Rough figures, taken from calculations and perturbed at random.

Method: approximate HSE06 (Ansatz, unrelaxed); property: shift of the electron barrier; structure: B substituting for Ge in plane 4 (site 3, 3 Ge and 1 Si neighbors) at the a-Ti0.50(Si,Ge)0.50/Si0.5Ge0.5 interface, sample 3; value: about 0.71 eV.
With exchange and correlation described by approximate HSE06 + spin-orbit coupling, the shift of the electron barrier for P for Ge in plane 2 (site 2, with 4 Ge as neighbours) at a contact of amorphous Ti0.50Ge0.50 on Ge, sample 1 is -0.26 eV.
System: Sb for Si in plane 2 (site 1, with 4 Si as neighbours) at a contact of amorphous Mo0.33Si0.67 on Si, sample 4; functional: approximate r²SCAN (VASP, relaxed, cells: 2, spin orbit: False); shift of the electron barrier: about -0.27 eV.
The shift of the electron barrier for the selenium dopant occupying germanium site 3, surrounded by 4 Ti and 3 Si, in the film of an a-Ti0.50(Si,Ge)0.50-on-Si0.5Ge0.5 contact (wide sample 3), according to approximate HSE06 + spin-orbit coupling, is about 0.10 eV.
Turning to substitutional P on Si site 4 (1 Ti and 4 Si neighbors) in layer 2 of the a-Ti0.33Si0.67/Si interface (sample 2), the approximate r²SCAN (VASP, relaxed, cells: 2) shift of the electron barrier amounts to about -0.1 eV.
Result for a-Ni0.50Si0.50/Si interface model 3 with As_Si in plane 2 (site 1, 4 Si in the first shell), approximate HSE06 + spin-orbit coupling level, shift of the electron barrier: -0.62 eV.
Approximate r²SCAN (VASP, relaxed, k points: 4) | Al replacing Ge in layer 1 at an amorphous Ti0.50(Si,Ge)0.50 contact to Si0.5Ge0.5 (sample 9, site 4, nearest neighbours: 3 Ti, 2 Ge, 1 Si) | shift of the electron barrier | about 0.2 eV
In the approximate r²SCAN (VASP, relaxed) description of S in a void of the film (site 3, with 3 Ti, 1 Ge and 3 Si as neighbours) at a contact of amorphous Ti0.50(Si,Ge)0.50 on Si0.5Ge0.5, sample 10, the shift of the electron barrier is about -0.1 eV.
The approximate r²SCAN (VASP, relaxed) shift of the electron barrier for substitutional B on Si site 1 (2 Ti and 4 Si neighbors) in layer 2 of the a-Ti0.50Si0.50/Si interface (sample 9) is 0.07 eV.
The entry for selenium incorporated in the film on the Si site surrounded by 7 Ti and 2 Si atoms (site 6) in wide sample 3 of silicon contacted with amorphous Ti0.50Si0.50 records the approximate r²SCAN (VASP, relaxed) shift of the electron barrier as about 0.0 eV.
Q: What is the approximate r²SCAN (VASP, relaxed, k points: 4) shift of the electron barrier for the Si0.5Ge0.5/amorphous Ti0.50(Si,Ge)0.50 interface (sample 17) with C in place of Si at site 1 of layer 2 (neighboring atoms: 2 Ge and 2 Si)? A: about 0.09 eV.
For a system consisting of a-Ti0.50Si0.50/Si interface model 15 with In_Si in plane 2 (site 1, 4 Si in the first shell), the approximate r²SCAN (VASP, relaxed, spin orbit: False) shift of the electron barrier is about 0.03 eV.
For boron in place of silicon on the film side of the interface between amorphous Ti0.50(Si,Ge)0.50 and the underlying Si0.5Ge0.5 (site 1, surrounded by 4 Ti and 3 Si, sample 4), the approximate HSE06 + spin-orbit coupling shift of the electron barrier is about -0.1 eV.
In the approximate HSE06 + spin-orbit coupling description of As for Si in plane 5 (site 1, with 1 Ge and 3 Si as neighbours) at a contact of amorphous Ti0.33(Si,Ge)0.67 on Si0.5Ge0.5, sample 4, the shift of the electron barrier is -0.9 eV.
